Surrogate-model predictions

At the ML-estimated r²SCAN+rVV10 level, a film of PtIn2(111) on CdTe(111)A (remark: this method failed a lab check: work of separation) shows a W_sep of 0.89 J/m2.
According to ML-estimated r²SCAN+rVV10, a film of Ti3O(0001) on CuAu(110) has a W_sep of 4.47 J/m2.
According to ML-estimated r²SCAN+rVV10, P63/mmc Tm(10-11) on P63/mmc Zr(0001) has a W_sep of 2.76 J/m2.
According to ML-estimated r²SCAN+rVV10, a film of Ag2ZnSiS4(010) on SnO2(100) has a W_sep of 0.48 J/m2.